Predictions of a model fitted to DFT for possibly hypothetical materials (not simulated directly)

[ML-r²SCAN+U] Tb2PbS2O14Zr2 in P-1, #2: Debye temperature θD from the average phonon frequency = 805 K